Formula	Symmetry	Case	Functional	Predicted surface gap [eV]
barium metaniobate	C2/m	(010) surface	ML-DFT (r2SCAN)	3.55
Li3SbO4	I-43m	(110) surface	ML-DFT (r2SCAN)	3.36
U(Bi2S6)2	P2	(10-2) surface	ML-r2SCAN+rVV10	0.62
Lu2MgO4	C2/m	(001) surface	ML-DFT (r2SCAN)	3.83